Estimated by a model fitted to DFT

compound & space group & case & theory & remark & result \\
\hline
baddeleyite-type HfO2 & - & Lu-on-Hf substitution neighboring a Sn-on-Hf substitution & estimated HSE & - & association energy (Lu_Hf^+ + Sn_Hf^0 ⇌ (Lu_Hf–Sn_Hf)^+, positive if bound) 0.16 eV \\
monoclinic ZrO2 & P21/c, no. 14 & Re-on-Zr substitution neighboring an interstitial N atom & ML-HSE & shallow levels aren't counted & (2+/+) CTL above the VBM 2.41 eV \\
4H-SiC & P63mc & Bi on C's site next to interstitial F & ML-predicted HSE & - & association energy (Bi_C^+ + F_i^+ ⇌ (Bi_C–F_i)^2+, positive if bound) 0.5 eV \\
alpha-Al2O3 & R-3c, no. 167 & Fe-on-Al substitution neighboring a P-on-Al substitution & surrogate HSE & shallow levels aren't counted & (3+/2+) CTL above the VBM 0.29 eV \\